Crystal; Space group; System; Functional; Result
Li2ScHfN3; P21/c; at 300 K; ML-r²SCAN; phonon thermal conductivity of the isotopically pure crystal 9.2 W m⁻¹ K⁻¹
CrLaTeO6; P-31c; T = 300 K; ML-r2SCAN+U; phonon thermal conductivity of the isotopically pure crystal 7.7 W m⁻¹ K⁻¹
Ni2GeO4; Pnma; at 300 K; ML-r2SCAN+U; phonon thermal conductivity of the isotopically pure crystal 12.4 W m⁻¹ K⁻¹
FeCr7Nd2B8O27; R32; T = 300 K; ML-r2SCAN+U; phonon thermal conductivity of the isotopically pure crystal 6.6 W m⁻¹ K⁻¹
Ag2Ge2TeSe3; C2; -; ML-r²SCAN; mean κ_lat at 300 K with no phonon–isotope scattering (r2SCAN phonon BTE) 0.46 W m⁻¹ K⁻¹
Ir2Y5O12; C2/m; T = 300 K; ML-r²SCAN; phonon thermal conductivity of the isotopically pure crystal 10.9 W m⁻¹ K⁻¹
MgBe2Po3; Fdd2; temperature: 300; ML-r²SCAN; mean κ_lat at 300 K with no phonon–isotope scattering (r2SCAN phonon BTE) 8.6 W m⁻¹ K⁻¹
AgIn3P2S2; P-4m2; -; ML-r2SCAN+rVV10; mean κ_lat at 300 K with no phonon–isotope scattering (r2SCAN phonon BTE) 1.74 W m⁻¹ K⁻¹
Al2BiTe4; I4/m; -; ML-r2SCAN+rVV10; mean κ_lat at 300 K with no phonon–isotope scattering (r2SCAN phonon BTE) 2.70 W m⁻¹ K⁻¹
Rb2ThO4; P4/mmm; temperature: 300; ML-r²SCAN; mean κ_lat at 300 K with no phonon–isotope scattering (r2SCAN phonon BTE) 2.83 W m⁻¹ K⁻¹
Al2MgSiP4; P-42m; T = 300 K; ML-r²SCAN; phonon thermal conductivity of the isotopically pure crystal 43 W m⁻¹ K⁻¹
Pb3CuScF11; C2/c; T = 300 K; ML-r²SCAN; phonon thermal conductivity of the isotopically pure crystal 0.85 W m⁻¹ K⁻¹
Cs6CaS4; P63mc; at 300 K; ML-r2SCAN+rVV10; phonon thermal conductivity of the isotopically pure crystal 0.58 W m⁻¹ K⁻¹
Pt4NiS5; P4_2/mmc; temperature: 300; ML-r²SCAN; mean κ_lat at 300 K with no phonon–isotope scattering (r2SCAN phonon BTE) 45 W m⁻¹ K⁻¹
FeIn2SbO6; Fm-3m; T = 300 K; ML-r2SCAN+U; phonon thermal conductivity of the isotopically pure crystal 3.7 W m⁻¹ K⁻¹
h-yttrium manganate; P6_3cm; T = 300 K; ML-r2SCAN+U; phonon thermal conductivity of the isotopically pure crystal 10.4 W m⁻¹ K⁻¹